* Be15FeS16 in I-43m: ML-DFT (r2SCAN) Young's modulus 148 GPa
* K6Co2O5 in P42/mnm: ML-r2SCAN+U Young's modulus 34 GPa